Machine-learning estimates for materials that may not exist (not simulated directly):

According to ML-DFT-r2SCAN, Pt5TlAs (Pbam) has a resistivity ρ at 300 K of 30.4 uOhm cm.
According to ML-DFT-PBEsol, hafnium indium carbide (Hf₂In₃C₄) (P6₃/mmc) has a bulk modulus of 139 GPa.
At the ML-r2SCAN+rVV10 level, TiAl(101) on Hf-ended HfB2(0001) (aluminium diboride structure) (remark: this method failed a lab check) shows an ideal work of separation of 4.11 J m-2.
At the ML-r2SCAN+U level, palladium vanadium fluoride (PdVF₄) (Cmmm) (300 K) shows a lattice thermal conductivity κl in the absence of isotopic disorder of 9.2 W m-1 K-1.
At the ML-r2SCAN with HSE06 band edges level, the silicon(001)/Rh₃Se₈ interface, with O segregated at the interface (remark: this method failed a lab check) shows an n-type SBH of 0.41 eV.
According to ML-r2SCAN+rVV10, C₁₁H₁₅N₃O₂ (R3) has a predicted band gap of 3.94 eV.
At the ML-r2SCAN+rVV10 with HSE06 band edges level, neodymium monoselenide (100) deposited on lead sulfide (100) (remark: this method failed a lab check; 4f levels left out) shows an n-type SBH of -0.66 eV.
According to ML-r2SCAN+D4, GeRe2O6 (P42/mnm) has an εs of 15.3.
At the ML-r2SCAN+rVV10 with HSE06 band edges level, P-4m2 Ga2AsP(100) [zincblende (110)] on P4/nmm LaOF(001) shows an Ev(film) - Ev(substrate) of 2.96 eV.
According to ML-DFT-HSE06, Sc₃NS₂ (P-3m1) has a predicted band gap of 0.00 eV.
At the ML-DFT-r2SCAN level, LaNi₃AuGa intermetallic (P2/m) shows a bulk modulus of 130 GPa.
At the ML-DFT-r2SCAN level, the (101) surface of Ti6IrCu (C2/m) shows a surface formation energy of 2.12 J m-2.